| Formula | Symmetry | Theory | E_form [eV/atom] |
|---|---|---|---|
| Ca3C16IBr | R3m | ML-r2SCAN+rVV10 | -0.37 |
| Ta5Nb2Re3C7 | P4/nmm | ML-DFT (r2SCAN) | -0.55 |
| TiMnNiGa | F-43m | ML-DFT (r2SCAN) | -0.37 |
| UHICl | R3m | ML-r2SCAN+rVV10 | -1.37 |